Estimates, from a fitted model

For each compound: ML-estimated band gap [electronvolts]; ML-estimated energy of formation [eV/atom]; ML-estimated modulus of compression [gigapascals]; ML-estimated thermal conductivity [W/(m K)]; ML-estimated mean atomic volume [Å^3]
KPd2Cl5 = 1.89 -1.1 17.3 1.5 25
LiNb3(TaO3)4 = 0.66 -2.7 174 3.4 11.8
SrCoO2 = 2.09 -2.2 97 3.4 14.5
Gd2.85Sm0.15ScO6 = 5.56 -3.8 146 3.3 14.6
Dy2MnNiO6 = 1.65 -2.9 187 2.7 10.9
K3AgSi3Te8 = 1.50 -0.57 18.3 0.50 34
HfZrO3.6S0.4 = 4.04 -3.6 181 3.6 12.5
Rb2GeCl6 = 3.97 -1.7 13.2 0.9 27
Te0.99W0.01O2 = 3.54 -1.1 48.7 2.3 14.8
monoclinic NaHo(PS3)2 (P2_1/c, #14) = 2.73 -1.1 34.3 1.1 22
Ba3La2P3.8As0.2O16 = 7.00 -3.3 86 2.0 14.2
Sn0.9In0.1S = 1.10 -0.49 33.4 0.74 25
PbS0.95O0.05 = 0.49 -0.52 53 1.8 26
CuSbSnS1.99Se1.01 = 1.00 -0.37 41.9 0.8 23
Nd0.95Dy0.05Nb5O12 = 1.26 -3.0 164 1.7 12.4
SeO (selenium monoxide) = 3.07 -0.55 18.6 3.7 18.8